## RuSrF6 (space group #166)
ML-r2SCAN results
shear modulus μ: 26.2 GPa

## Al7MnBa2 (space group #115)
ML-r2SCAN results
shear modulus μ: 36.9 GPa

## Ga5PdSc (space group #123)
ML-r2SCAN results
shear modulus μ: 38.4 GPa

## Nb7Ba5 (space group #65)
ML-r2SCAN results
shear modulus μ: 9.9 GPa

## La3Ga2Ag6Ge (space group Pnma)
ML-r2SCAN results
shear modulus μ: 27.9 GPa

## C5H16BrO5P (space group #2)
ML-r2SCAN+rVV10 results
shear modulus μ: 5.8 GPa

## Zn4Si4TeSe3O24 (space group C2/m)
ML-r2SCAN results
shear modulus μ: 53 GPa

## ErCa2CuO6 (space group P1)
ML-r2SCAN results
shear modulus μ: 52 GPa

## CrLa3 (space group #123)
ML-r2SCAN results
shear modulus μ: 17.5 GPa

## CsSbTe2 (space group #160)
ML-r2SCAN+rVV10 results
shear modulus μ: 14.8 GPa

## GdNiNb2O7 (space group P4/mmm)
ML-r2SCAN results
shear modulus μ: 75 GPa

## MnZrBa5O8 (space group #167)
ML-r2SCAN results
shear modulus μ: 42.6 GPa